Approximate values from a learned model for materials that may not exist (not calculations).

When CaSi4Sr [#20] is calculated with ML-DFT-r2SCAN, the K0 is 61 GPa.